{"formula": "Mg2Sn2As3P", "sg": "C2", "case": "Mo on Sn's site", "xc": "ML-DFT-HSE06", "remark": "further charges may be stable", "ε(0/-) − Ev [eV]": 1.32}
{"formula": "Fm-3m Au(111) on Cmme Pb2OClF(001)", "xc": "ML-r2SCAN+rVV10", "remark": "this method failed a lab check", "ideal work of separation [J/m²]": 0.60}
{"formula": "ScSe on InGaAs2(001)", "xc": "ML-DFT-r2SCAN", "areal energy density of the interface [J/m²]": -0.01}
{"formula": "Cd0.5Zn0.5Se/Ga0.125In0.875As heterostructure, strained to GaSb (001)", "xc": "ML-HSE06 + spin-orbit coupling", "remark": "this method failed a lab check", "CBM of the second layer relative to the first layer [eV]": -0.52}